This document contains no calculations or measurements, only machine-learned estimates of what each named method would give. Some random noise has been added.

The ML-estimated HSE06 functional places the association energy (isolated defects minus complex) for neutral pair from neutral constituents for P on Ti's site next to interstitial C in rutile TiO2 (P42/mnm) at 3.2 eV.
Evaluating the binding energy of the complex (neutral pair from neutral constituents, energy cost of separating the pair) for a pair made of H on the O site and Bi on the O site in tetragonal SrTiO3 with ML-estimated HSE06 gives about 0.5 eV.
The ML-estimated HSE06 number for the binding energy of the complex (neutral pair from neutral constituents, positive = bound) of Mn<sub>i</sub>-Zr<sub>i</sub> in cubic Sc<sub>2</sub>O<sub>3</sub> (No. 206) is 0.7 eV.
Using ML-estimated HSE06, we find that the Eb (energy released on pairing) for neutral defects for the magnesium–lithium complex (Mg(In)–Li(In)) in bixbyite In2O3 (Ia-3) is about 0.26 eV.
Modelling the Li–Ta complex (Li$_{i}$–Ta$_{i}$) in cubic Sc$_2$O$_3$ (Ia$\bar{3}$) with ML-estimated HSE06, one finds that the binding energy (positive if they attract) (between neutral defects) is 0.1 eV.
In the case of Na on B's site next to interstitial S in cubic BAs (F-43m), the pairing energy (neutral defects, positive = bound) from ML-estimated HSE06 is 2.82 eV.
The ML-estimated HSE06 functional places the binding energy of the complex (energy released on pairing) for neutral defects for vanadium in an interstitial position next to a B dopant on a Ti site in rutile (titanium dioxide) at 4.5 eV.
The ML-estimated HSE06 value of the binding energy (energy cost of separating the pair) for neutral pair from neutral constituents for a vacancy of O next to Y on Al's site in α-Al2O3 (R-3c) is 0.3 eV.
Question: For Sb on Hf's site next to interstitial Cl in HfSiO4 (I41/amd), what is the association energy (neutral defects, positive = bound) in ML-estimated HSE06? Answer: about 5.0 eV.
Q: What is the ML-estimated HSE06 binding energy (positive if they attract) (between neutral defects) for the zirconium-lithium pair (Zr_i–Li_Ti) in anatase TiO2 (I41/amd, #141)? A: 6.54 eV.
